Surrogate-model predictions

[ML-r²SCAN+rVV10] hexagonal BN(0001)/trigonal CaO2H2(0001) junction: work of separation = 0.3 J/m²
[ML-r²SCAN+rVV10] β′-NbRu(101)/cubic BaMoO3(100) junction: work of separation = 3.1 J/m²
[ML-r²SCAN+rVV10] F-43m CdSe(110) on I41/amd HfSiO4(100): work of separation = 0.7 J/m²
[ML-r²SCAN+rVV10] tetragonal InBi(102)/trigonal GeO2(10-10) junction (remark: this method failed a lab check: work of separation): work of separation = 1.6 J/m²
[ML-r²SCAN+rVV10] Ni(001) on Ta2O5(100) (B-type pentoxide structure) (remark: this method failed a lab check: a work of adhesion's change between two substrates): work of separation = 1.4 J/m²
[ML-r²SCAN+rVV10] cubic Cs2TeBr6(100)/PbFCl-type NdOCl(001) junction: work of separation = 0.2 J/m²
[ML-r²SCAN+rVV10] hexagonal GaS(0001)/hexagonal BeO(0001)A junction: work of separation = 0.3 J/m²
[ML-r²SCAN+rVV10] Y(0001) on a Ta-terminated ε-Fe2N-type Ta2N(0001) substrate (remark: this method has passed no lab check, and failed one on pairs that react): work of separation = 3.6 J/m²
[ML-r²SCAN+rVV10] tetragonal TiSb2(101)/tetragonal Cr5B3(001) junction: work of separation = 3.8 J/m²
[ML-r²SCAN+rVV10] orthorhombic YGe3(010)/cubic SnF3(100) junction (remark: this method failed a lab check: work of separation): work of separation = 3.2 J/m²
[ML-r²SCAN+rVV10] Au(001) on a scheelite-type LiYF4(101) substrate (remark: this method failed a lab check: a work of adhesion's change between two substrates): work of separation = 0.4 J/m²
[ML-r²SCAN+rVV10] Fm-3m LaMg3(111) on Im-3m W(111): work of separation = 3.3 J/m²
[ML-r²SCAN+rVV10] cubic V3Sn(100)/orthorhombic TiSi(210) junction: work of separation = 3.6 J/m²
[ML-r²SCAN+rVV10] fcc Pd(100)/rhombohedral LaAlO3(01-12) junction (remark: this method failed a lab check: work of separation): work of separation = 1.6 J/m²
[ML-r²SCAN+rVV10] L12 NbRh3(100)/tetragonal YSi2(001) junction: work of separation = 6 J/m²
[ML-r²SCAN+rVV10] bcc W(110)/CsCl-type TbZn(110) junction: work of separation = 3.6 J/m²
[ML-r²SCAN+rVV10] rutile IrO2(100)/α-V2C(111) junction: work of separation = 5.2 J/m²
[ML-r²SCAN+rVV10] hexagonal Hf2S(10-12)/tetragonal Na2HgO2(001) junction (remark: this method failed a lab check: work of separation): work of separation = 2.2 J/m²
[ML-r²SCAN+rVV10] cubic K2O(110)/rhombohedral BiFeO3(11-20) junction: work of separation = 1.5 J/m²
[ML-r²SCAN+rVV10] Pnnm NiSb2(010) on Fm-3m Al(111): work of separation = 1.2 J/m²
[ML-r²SCAN+rVV10] Cmcm HfGe2(010) on Pnma SrNbO3(101): work of separation = 2.1 J/m²
[ML-r²SCAN+rVV10] α-MoB(001)/bcc Li(111) junction: work of separation = 2.3 J/m²
[ML-r²SCAN+rVV10] orthorhombic Cu2SnTe3(010)/CaCu5-type YCo5(0001) junction: work of separation = 1.8 J/m²
[ML-r²SCAN+rVV10] orthorhombic KNbO3(010)/orthorhombic CaZrO3(100) junction: work of separation = 2.7 J/m²
[ML-r²SCAN+rVV10] Cmcm HfTe5(010) on P-62m TaN(10-10): work of separation = 1.4 J/m²
[ML-r²SCAN+rVV10] CsCl-type LiTl(100)/orthorhombic BeSiN2(010) junction (remark: this method failed a lab check: work of separation): work of separation = 1.9 J/m²
[ML-r²SCAN+rVV10] P63/m Nb3Se4(10-10) on Pa-3 PtP2(110) (remark: this method failed a lab check: work of separation): work of separation = 1.5 J/m²
[ML-r²SCAN+rVV10] fcc Ag(100)/C15 ScNi2(111) junction: work of separation = 2.6 J/m²
[ML-r²SCAN+rVV10] hexagonal Pt2Ge(11-21)/L12 CuAu3(111) junction: work of separation = 2.4 J/m²
[ML-r²SCAN+rVV10] F-43m CuBr(110) on P-3m1 SnSe2(0001): work of separation = 0.2 J/m²
[ML-r²SCAN+rVV10] cubic La(100)/antifluorite K2Te(110) junction (remark: this method failed a lab check: work of separation): work of separation = 0.6 J/m²
[ML-r²SCAN+rVV10] tetragonal NbP(001)/δ-NbN(100) junction: work of separation = 2.9 J/m²